The ML-estimated high-frequency dielectric constant of In$_{0.9}$Ga$_{0.1}$As is 12.4 (room temperature).